Estimates, from a fitted model

ML-estimated Debye temperature [kelvins]:
NaAlIr2O6, 420
LiAl2Ge2, 360
Zn2Ga2Sb3 (P21/c), 250
tetragonal LaSbPt3 (#99), 200
Zr3Co7, 360
PBe13, 1100
NiP2Sr, 370
Ce2MnGa6, 290
cubic Mo0.6Rh0.4 (#229), 400
SiCdAg2S4, 230
La0.95Y0.05Ru2Si2, 340
HoPPt3, 220
NbO3, 440
Cs3NaSn4, 120
PtIrGa4Si2, 310
ZrGe2V5, 460
orthorhombic TiGa (#62), 450
Zn2Sn, 250
Nb2Ti4Se13, 220
Mg4Tl6Co7, 220
LaFeAsH0.05O0.95, 310
ScPd2As2, 250
hexagonal Be3Al2Ge6O18 (#192), 610
YbSi2Ir3, 300